Approximate values from a learned model for materials that may not exist (not calculations).

When InGaPd5 in P4/mmm is calculated with ML-DFT (r2SCAN), the Poisson's ratio (μ) is 0.372. We ran ML-DFT (r2SCAN) on Ni5Cr3V5Nb2Ti5 in C2 and found that its maximum Drude plasma frequency is 2.24 eV.